Formula	Space group	Functional	Remark	Result
KRb₇Zn₄Si₄Te₁₆	F-43m, cubic	ML-r2SCAN+rVV10	-	bulk modulus B 21.2 GPa
single-layer MoSe₂ supported on CoSi₂(111)	-	ML-r2SCAN+rVV10	-	rigid work of separation 0.40 J/m2
Sb₄O₄ClF₃(1 0 0)	P-1, triclinic	ML-r2SCAN+rVV10	-	surface formation energy 0.24 J/m2
Ba7Hf8Zn3Cu2Sn7	P4/nmm	ML-DFT-r2SCAN	-	bulk modulus B 40.2 GPa
SbP₅	P2₁/m, monoclinic	ML-DFT-r2SCAN	-	ΔE_f 0.07 eV/atom
CaAg₃Nb₁₁O₃₀	R3, rhombohedral	ML-DFT-r2SCAN	without LO-TO splitting	highest-frequency Γ mode without LO–TO splitting 929 1/cm
Ba₂OSe	P-1, triclinic	ML-r2SCAN and r2SCAN+rVV10	-	ε_∞ 4.43
amorphous Hf55Ge25Si20 oxide	-	ML-DFT-r2SCAN	a learned potential made the glass	static dielectric constant ε_0 11.6
monolayer α-In2Se3 (tetrahedral In down) on Sb(0001)	-	ML-r2SCAN+rVV10	-	rigid work of separation 0.22 J/m2
Ni3RhPd	P-1	ML-DFT-r2SCAN	-	predicted band-gap energy 0.00 eV
Y₂GaSbO₈	Cmmm, orthorhombic	ML-DFT-HSE06	-	ε_∞ 4.03
Ga₀.₂₅In₀.₇₅As/In₀.₈₇₅Ga₀.₁₂₅As₀.₄₃₇₅P₀.₅₆₂₅ heterojunction, coherently strained to (001)-oriented AlAs₀.₂₅Sb₀.₇₅	-	ML-HSE06+SOC	this method failed a lab check	valence-band offset (In₀.₇₅Ga₀.₂₅As minus In₀.₈₇₅Ga₀.₁₂₅As₀.₄₃₇₅P₀.₅₆₂₅) 0.16 eV
Ga₀.₁₂₅In₀.₈₇₅As/Ga₀.₇₅In₀.₂₅Sb heterojunction, coherently strained to (110)-oriented Ge	-	ML-HSE06+SOC	this method failed a lab check	conduction-band offset (In₀.₂₅Ga₀.₇₅Sb minus In₀.₈₇₅Ga₀.₁₂₅As) 0.38 eV
Y₈IrCu₂	C2/m, monoclinic	ML-DFT-r2SCAN	-	bulk modulus B 57 GPa
BaSr₂LaPt	P4/mmm, tetragonal	ML-DFT-r2SCAN	-	plasma frequency 2.32 eV
Sc₃GaTe₂(1 0 -1)	C2/m, monoclinic	ML-DFT-r2SCAN	-	surface formation energy 0.60 J/m2